# Approximate values from a learned model (not calculations)

When bilayer CrGeTe is calculated with ML-r²SCAN+rVV10 (remark: this method failed a lab check), the interfacial work of separation is 0.385 J/m^2. We ran ML-r2SCAN meta-GGA on a neutral Fe vacancy defect (Vac_{Fe}) in NiFe₂YAs₈ [I4/mmm] (Fe-rich) and found that its formation energy E_f is 1.74 eV. We ran ML-r2SCAN meta-GGA on NaBO2 [I-42d] and found that its effective mass of electrons is 0.51 mₑ. We ran ML-r2SCAN meta-GGA on ScRu [Pm-3m] and found that its electron-phonon resistivity at 300 K is 6.4 uOhm cm. When a Sn (101) contact to ML ZrS₃ is calculated with ML-r²SCAN+rVV10 with HSE06 band edges (remark: this method failed a lab check), the electron injection barrier is 0.10 eV. When amorphous Ge19As10Se71 is calculated with ML-r²SCAN+D3 (remark: a learned potential made the glass), the form. energy is -0.10 eV per atom. We ran ML-r2SCAN meta-GGA on Nb₇Ta₃Se₉ [P3m1] and found that its B0 is 80 GPa. When Au₇InCa₁₆C₁₆ [Cm] is calculated with ML-r2SCAN meta-GGA, the formation energy per atom is -0.38 eV per atom.